Machine-learning estimates, not calculations

* β-Ga₂O₃, I-Te pair (I_O–Te_O): ML-HSE06 binding energy (positive if they attract) (I_O(+1) + Te_O(+2) → I_O–Te_O(+3)) -0.1 eV
* quartz (O₂Si) (P3₂21), Mg-O pair (Mg_Si–Oᵢ): surrogate HSE06 binding energy (positive if they attract) (Fermi level at the conduction band's bottom) -2.44 eV